{"compound": "Sr3SnO (100)/Sb2Se3 (100) interface", "method": "ML-r2SCAN+rVV10", "shortest distance across [Å]": 2.82}
{"compound": "Nb5Se4 (110)/MgB9N (10-11) interface", "method": "ML-r2SCAN+rVV10", "shortest distance across [Å]": 2.12}